# Approximate values from a learned model for possibly hypothetical materials (not first-principles results)

Within ML-RPBE, the (111) surface of Ba5Pt2Sn [I4/mcm] is found to have a DFT-RPBE adsorption energy E_ads of Cl of -2.78 eV. The (001) surface plane of Ga2Se3 (gallium(III) selenide) [No. 141] was studied in ML-r2SCAN, where its valence band maximum below the vacuum level equals 5.70 eV. Within ML-r2SCAN+rVV10 with HSE06 band edges, the rhombohedral Bi2GeTe4 (0001)/tetragonal BaSrTi2O6 (100) [perovskite (110)] heterojunction is found to have a hole barrier from the film into the substrate of 1.97 eV. Magnesium substituting for dysprosium in DyRbS2 [No. 166] (in the growth that favours it most) was studied in ML-r2SCAN+rVV10 with HSE06 band edges (remark: further charges may be stable), where its midgap formation energy equals 0.26 eV. amorphous SiO2/HfO2 with a mixed-oxide dipole layer (75% Y, 25% Cs) was studied in ML-r2SCAN (remark: a learned potential made the glass; this method failed a lab check; the HfO2 is largely crystalline), where its threshold voltage shift equals -0.789 V. the YB2/ZnO (10-10) interface was studied in ML-r2SCAN with HSE06 band edges (remark: this method failed a lab check), where its Schottky barrier Φn equals -0.19 eV. Within ML-r2SCAN, the neutral molybdenum vacancy in Mo2Nb3Ge3C [No. 193] (Mo-rich) is found to have a ΔEf of 1.13 eV. Within ML-r2SCAN+rVV10, Pm-3m PrMg(110) on I4/m Ba2CaWO6(112) (remark: this method failed a lab check) is found to have a work of separation of 1.85 J m-2. Li2MgZnN2 [R3m] was studied in ML-HSE06, where its predicted VBM–CBM gap equals 2.31 eV. Within ML-r2SCAN with HSE06 band edges, the HfGa3/4H-SiC (0001) interface (remark: this method failed a lab check) is found to have a Schottky barrier Φn of 1.19 eV. Ti4ThCdCs2O12 [No. 71] was studied in ML-r2SCANh, where its electronic contribution to the dielectric constant equals 4.20. Within ML-r2SCAN+rVV10, cubic FeSi (100) covered by tetragonal ZnF2 (101) (remark: this method failed a lab check) is found to have a work of separation of 1.30 J m-2.